Machine-learning estimates, not calculations

With estimated r2SCAN+rVV10, we obtain for a Cu6Sn5 (100)/Ti3B4 (001) junction a work of separation of 2.7 J/m².

With estimated r2SCAN+rVV10, we obtain for Pd (111) on a GeO2 (110) (rutile structure) substrate (remark: this method failed a lab check: a work of adhesion's change between two substrates) a work of separation of 1.1 J/m².

With estimated r2SCAN+rVV10, we obtain for an Ir3Si (101)/Bi2OS2 (001) junction (remark: this method failed a lab check: work of separation) a work of separation of 1.6 J/m².

Calculations on a cubic C (110)/hexagonal CdSe (11-20) junction with estimated r2SCAN+rVV10 yield a work of separation of 1.2 J/m².

Calculations on a TiO2 (101) [P4_2/mnm]/tetragonal GeO2 (101) junction with estimated r2SCAN+rVV10 yield a work of separation of 3.4 J/m².

With estimated r2SCAN+rVV10, we obtain for a MgCu2 (111)/TlSbTe2 (0001) junction (remark: this method failed a lab check: work of separation) a work of separation of 0.9 J/m².

With estimated r2SCAN+rVV10, we obtain for a Pd20Te7 (01-12)/CoB (110) junction a work of separation of 3.3 J/m².

With estimated r2SCAN+rVV10, we obtain for a BaZnF4 (010)/LiH (100) junction a work of separation of 0.6 J/m².

With estimated r2SCAN+rVV10, we obtain for C2/c Cu6Sn5(001) on Pm-3m TbMg(110) a work of separation of 2.2 J/m².

Calculations on a Nb (100)/Ca3SiO (100) junction with estimated r2SCAN+rVV10 (remark: this method failed a lab check: work of separation) yield a work of separation of 1.4 J/m².

With estimated r2SCAN+rVV10, we obtain for a NiB (110)/Mo2N (001) junction a work of separation of 3.7 J/m².

Calculations on a ZrIr3 (111)/W5Si3 (101) junction with estimated r2SCAN+rVV10 yield a work of separation of 5.1 J/m².

With estimated r2SCAN+rVV10, we obtain for a CaF2 (111)/RbLuS2 (0001) junction a work of separation of 0.2 J/m².

With estimated r2SCAN+rVV10, we obtain for Cmcm VB(010) on Im-3m Na(111) a work of separation of 1.1 J/m².

Calculations on I4/mcm Ta5Si3(101) on Pm-3m NdB6(111) with estimated r2SCAN+rVV10 yield a work of separation of 3.1 J/m².

With estimated r2SCAN+rVV10, we obtain for an Au (100)/Ba2CaWO6 (112) junction (remark: this method failed a lab check: work of separation) a work of separation of 1.1 J/m².